Estimates from a network trained on simulations for real and hypothetical materials:

Compound	Symmetry	Theory	Electrical resistivity at 300 K [μΩ cm]
LaGe3	#221	ML-DFT (r2SCAN)	33
RhFeTa	#5	ML-DFT (r2SCAN)	59
HfGa2N3	#164	ML-PBEsol+SOC	36
MoNbSiN	#25	ML-DFT (r2SCAN)	31
Au2Pd5Y	#139	ML-DFT (r2SCAN)	10
BiCu12Ba4As7	#143	ML-DFT (r2SCAN)	66
Co3Zn8Si4	#63	ML-DFT (r2SCAN)	33
Li6Au2Zn	R-3m	ML-DFT (r2SCAN)	21
PtCu2	#140	ML-PBEsol+SOC	5
SnRh2BaSi	#11	ML-DFT (r2SCAN)	42
Li2AgBi	F-43m	ML-DFT (r2SCAN)	34
Cr2B2C3	Cmm2	ML-DFT (r2SCAN)	29
AlZnNbSi	#129	ML-DFT-PBEsol	21
Hf10C3N4O3	R-3m	ML-DFT (r2SCAN)	35
Al5Si5Ir3Rh3	#164	ML-DFT (r2SCAN)	15
Bi8Mn3Rh	#10	ML-DFT (r2SCAN)	62
Pt3Pd4IrSr18Ba6	#3	ML-DFT (r2SCAN)	61
Ni2Li2Sb	#5	ML-DFT (r2SCAN)	26
Ga2Ca	#63	ML-DFT (r2SCAN)	29
Ir3S8	#148	ML-DFT (r2SCAN)	121
Sc5MgCO2	#34	ML-DFT (r2SCAN)	77
Th5Ni6	Cmmm	ML-DFT-PBEsol	42
Ga2Ru4CrSc	#123	ML-DFT (r2SCAN)	40
SnInRh	#216	ML-PBEsol+SOC	11
MgCdGeBiAs2	#134	ML-PBEsol+SOC	51
RhPtCuAl	F-43m	ML-DFT-PBEsol	4.1
IrSi	F-43m	ML-PBEsol+SOC	29
Sm4RuRh3Ge4	Pm	ML-DFT (r2SCAN)	89
Mn4ZnSnC2	P-6m2	ML-DFT (r2SCAN)	50
In5MnYb	#108	ML-PBEsol+SOC	33
Ga8Fe4U	#139	ML-DFT-PBEsol	60
YCu2AlGe	I4mm	ML-DFT (r2SCAN)	11